{"formula": "Mg2Al3Zn5Fe5", "sg": "Cmcm", "xc": "ML-DFT-r2SCAN", "free-carrier plasma frequency [eV]": 3.11}